Task: estimate the ML-HSE06 result for ordered ZrBr0.5I1.5 [P-6m2].
Answer: predicted band gap 0.70 eV

Task: estimate the ML-r2SCAN+rVV10 with HSE06 band edges result for the SrO2(001)/Sb2TeSe2(0001) heterojunction.
Answer: valence offset (film less substrate) -1.02 eV

Q: What does ML-r²SCAN give for Pd5B2 on Si(111)?
A: The interface energy is -0.17 J/m².

Q: What does ML-HSE06 + spin-orbit coupling give for the In0.1875Ga0.8125As0.9375Sb0.0625/Si0.875Sn0.125 heterojunction on GaAs(001) (remark: this method failed a lab check)?
A: The hole barrier from the first layer into the second is 0.10 eV.

Task: estimate the ML-r²SCAN result for I in Ru at 500 K.
Answer: free energy of segregation to grain boundaries -1.46 eV

Task: estimate the ML model of the study of a defect (r2SCAN+rVV10, against HSE06's band edges) result for Si_{Al} in ordered AlSb0.75As0.25 [P-43m] (remark: further charges may be stable).
Answer: defect's formation energy in mid-gap, under the growth that favours it 0.82 eV

Q: What does ML-r²SCAN give for Ag4GaNi3Zr2 [P-4m2]?
A: The plasma frequency is 3.82 eV.

Task: estimate the ML-r2SCAN+rVV10 with HSE06 band edges result for the InGaN2(110) [wurtzite (10-10)]/rhombohedral GeTe(11-20) heterojunction.
Answer: valence offset (film less substrate) -1.78 eV